ML-r2SCAN meta-GGA gives trigonal Sr2H3Br [P-3m1] an estimated band gap of 2.55 eV.